Machine-learning estimates, not calculations

Formula	Theory	Remark	Work of separation [J/m²]
WC-type MoP (10-10)/tetragonal FePt (001)	surrogate r2SCAN+rVV10	-	4.3
C40 NbGe2 (10-10)/cubic YPt3 (100)	surrogate r2SCAN+rVV10	-	3.9
tetragonal Cr5B3 (001)/orthorhombic SiS2 (010)	surrogate r2SCAN+rVV10	this method failed a lab check: work of separation	3.1
L21 Co2FeAl (110)/marcasite-type NiSb2 (110)	surrogate r2SCAN+rVV10	-	2.9
Fm-3m KI(100) on P4/nmm TmOI(001)	surrogate r2SCAN+rVV10	-	0.2
bcc Li (110)/trigonal BaMg2Sb2 (0001)	surrogate r2SCAN+rVV10	this method failed a lab check: work of separation	1
Im-3m Na(110) on Fm-3m ZrN(100)	surrogate r2SCAN+rVV10	-	0.6
Fm-3m Co2MnGa(110) on Fm-3m Ir2P(110)	surrogate r2SCAN+rVV10	-	4.5
B2 ErMg (111)/tetragonal RbN3 (001)	surrogate r2SCAN+rVV10	this method failed a lab check: work of separation	1.5
fcc Rh (100)/AuCu3-type TmIn3 (110)	surrogate r2SCAN+rVV10	-	3.7
tetragonal V5Si3 (110)/cubic TmAu (100)	surrogate r2SCAN+rVV10	-	3.4
hexagonal NbAu2 (10-11)/tetragonal BaO2 (110)	surrogate r2SCAN+rVV10	this method failed a lab check: work of separation	1.9